Values estimated by a neural network for known or invented materials (not first-principles results)

| Formula | Space group | Case | Theory | Remark | Result |
|---|---|---|---|---|---|
| ordered In0.5Al0.5TlS3 | C2/c, monoclinic | - | ML-r2SCAN meta-GGA | - | electron density of states mass 0.24 m_e |
| Ba3SnSeS3 | R3m, rhombohedral | - | ML-r²SCAN shifted to the HSE06 gap | - | birefringence at 589 nm 0.21 |
| ZnCo11O16 | P2/m, monoclinic | - | ML-r²SCAN+U shifted to the HSE06 gap | - | predicted onset above band gap 0.22 eV |
| MnBe2Te3S | P1 | - | ML-r²SCAN+rVV10 | - | isochoric specific heat at 298 K 0.31 J/(g K) |
| ordered Ba0.75Ca0.25Y2 | R3m, rhombohedral | - | ML-r2SCAN meta-GGA | - | interband ε2 (1.5 eV) 21 |
| ordered Zr0.5Ti0.5Si2 | P2/m, monoclinic | - | ML-r2SCAN meta-GGA | - | elastic constant (C11) 274 GPa |
| LaSc3O6 | Cm, monoclinic | - | ML-r2SCAN meta-GGA | - | density 4.8 g/cm³ |
| Ge8Pt3Au3 | I4/mmm | - | ML-r2SCAN meta-GGA | - | sunlight absorbed by an opaque piece 34 % |
| Ca11V2CuW8O39 | R3, rhombohedral | - | ML-r²SCAN+U shifted to the HSE06 gap | - | efficiency of an ideal solar cell 0.5 μm thick by direct absorption 18 % |
| Cs2GeW3O12 | P-3, trigonal | - | ML-r2SCAN meta-GGA | - | distance to the next conduction band 0.1 eV |
| Fr9RbNa6Li2As6 | P3m1 | - | ML-r²SCAN+rVV10 shifted to the HSE06 gap | - | refractive index at 589 nm (across c) 3.2 |
| RuPd3Al4 | P4/mmm, tetragonal | - | ML-r2SCAN meta-GGA | - | interband ε2 (3 eV) 7.6 |
| Sr2InSi2 | Cmmm, orthorhombic | - | ML-r2SCAN meta-GGA | probably metallic, and in good metals electrons carry most of the heat | minimum lattice thermal conductivity 0.60 W/(m K) |
| ScTi2Co9 | R-3m, rhombohedral | - | ML-r2SCAN meta-GGA | - | sunlight absorbed by an opaque piece 36 % |
| MgCu14Si | Amm2 | - | ML-r2SCAN meta-GGA | - | resistivity times mean free path 11 ×10⁻¹⁶ Ω m² |
| KCu2Ni2Se3 | P4mm, tetragonal | - | ML-r2SCAN meta-GGA | - | states at Fermi level 0.43 per eV per atom |
| SeZr2Zn | P4mm, tetragonal | - | ML-r2SCAN meta-GGA | - | mean sound speed 2.8 km/s |
| Zr2In3Bi4P | P4mm | - | ML-r2SCAN meta-GGA | - | reflectance (450 nm) 63 % |
| TiGe2(010) covered by Nb(110) | - | - | ML-r²SCAN+rVV10 | - | contact potential 0.1 eV |
| YNaZnF6 | P-31c | - | ML-r²SCAN with spin–orbit coupling | - | conduction spin splitting coefficient α 0.000 eV Å |
| CuMgGaTe3 | C2221, orthorhombic | - | ML-r²SCAN and r²SCAN+rVV10 | - | highest polar longitudinal frequency 284 cm-1 |
| Bi2(GeO4)3 | R-3, rhombohedral | - | ML-r2SCAN meta-GGA | - | electron mass (in the ab plane) 0.9 m_e |
| CdBeSe2 | Pna21 | As on Se's site | ML-r²SCAN+rVV10, against HSE06's band edges | - | defect's deepest level, from the nearer band edge 1.0 eV |
| Mg2Rh2In3 | P-3m1, trigonal | - | ML-r2SCAN meta-GGA | - | interband ε2 (0.5 eV) 52 |
| interface of In0.1875Al0.1875Ga0.625Sb with AlSb grown on GaSb(001) | - | - | ML-HSE06 with spin–orbit coupling | - | predicted second layer's gap 1.5 eV |
| C14H26MgN20S2 | P-1 | - | ML-r²SCAN+rVV10 shifted to the HSE06 gap | - | birefringence at 589 nm 0.4 |
| BaPt3Se4 | Pm-3n, cubic | - | ML-r2SCAN meta-GGA | - | absorption of a small sphere in water (400 to 700 nm) 14 μm²/μm³ |
| HfPt4Zn2Ga | P4/mmm, tetragonal | - | ML-r2SCAN meta-GGA | - | interband ε2 (5 eV) 9 |
| interface of AlxGa1−xN (x = 0.25) with In0.125Al0.375Ga0.5N grown on GaN(10−10) | - | - | ML-HSE06 with spin–orbit coupling | - | predicted first layer's gap 3.6 eV |
| Cu3ZnO4 | Cm | - | ML-r²SCAN+U | - | largest atomic moment 0.7 μB |
| MgSc5Mn12Nb3Co | P4/mmm, tetragonal | - | ML-r2SCAN meta-GGA | - | interband ε2 (0.75 eV) 43 |
| Y15GaGe2Au6 | P-62m, hexagonal | - | ML-r2SCAN meta-GGA | - | volume 26 Å³/atom |